Machine-learning estimates, not calculations

formula & functional & remark & result \\
\hline
orthorhombic CaH$_2$(001) grown on cubic CuI(100) & ML-r2SCAN+rVV10 & - & work of interfacial separation 0.87 J/m2 \\
Fd-3m LaMg2(110) on Fd-3m YPt2(110) & ML-r2SCAN+rVV10 & - & work of interfacial separation 3.2 J/m2 \\
interface between Pt$_3$Sn(111) and TiN(001) & ML-r2SCAN+rVV10 & this method has passed no lab check, and failed one on pairs that react & work of separation (WoS) 2.12 J/m2 \\
PbFCl-type LaSF(001) grown on cubic CaSe(100) & ML-r2SCAN+rVV10 & - & work of interfacial separation 1.25 J/m2 \\